Estimates, from a fitted model

# ML-estimated elastic stiffness constant C12 [GPa]; ML-estimated Debye temperature [K]; ML-estimated ΔH_f [eV/atom]; ML-estimated modulus of rigidity [gigapascals]; ML-estimated room-temperature thermal conductivity [W/(m K)]
HoNi2Cr2C, 107, 370, -0.31, 71, 5.6
Mn3Sc2(SiO4)3, 106, 640, -3.08, 78, 3.81
Na2GeI2Cl4, 8.7, 150, -1.25, 5.7, 0.62
Gd1.2Y0.8Al4NiGe2, 57, 340, -0.69, 45.0, 15.5
HgGe, 41.6, 130, 0.08, 12.6, 19.3
SNbTi, 108, 420, -1.05, 82, 9.3
YB2Fe2C, 121, 550, -0.45, 89, 16.4
Zn0.74Fe0.18Mg0.02Cd0.06Al1.99O4, 172, 720, -3.02, 98, 7.1
CuSi2, 70, 480, 0.00, 54, 30.1
Rb2Fe2SiO6, 51, 340, -2.21, 25.2, 2.72
Sm0.85Nd0.15, 24.7, 160, -0.04, 18.8, 7.8
SrCaH14Cl2O8, 25.8, 370, -1.48, 15.6, 1.42
YCo2Si2C, 116, 520, -0.60, 89, 19.2
Ba3Ti3Ga2O12, 80, 420, -3.10, 52, 1.76
ErCu2B2C, 108, 400, -0.35, 71, 20.1
Ba3Na5N4, 15.5, 240, -0.28, 18.0, 2.00
CaCo2Se4, 40.2, 260, -0.78, 26.7, 1.79
KAgTe, 28.2, 170, -0.70, 14.0, 1.03
Co3CrO6, 83, 440, -1.49, 44.7, 3.66
ZnPt6Rh, 221, 270, -0.16, 81, 40.5
Si3Te5O11, 24.2, 310, -1.81, 29.5, 3.08
Ti0.07V0.93, 125, 380, -0.04, 42.4, 16.4
LaTaAs2O9, 62, 350, -2.44, 39.2, 2.43
Ba2GaAg5Te6, 28.4, 160, -0.72, 14.4, 0.344
SbPd4, 137, 220, -0.37, 34.3, 21.1
CdPb3F14, 16.5, 210, -1.97, 17.6, 1.21
ZrAu2, 162, 220, -0.62, 45.9, 10.0
CdH2, 24.7, 240, 0.17, 14.5, 3.70
Fe2Pd, 122, 350, -0.07, 60, 63
CaP2S6, 19.4, 260, -0.80, 13.2, 2.20
cubic TaVNi (Im-3m), 160, 340, -0.17, 80, 11.9
Er3V3FeTe13, 21.7, 180, -0.75, 19.4, 0.80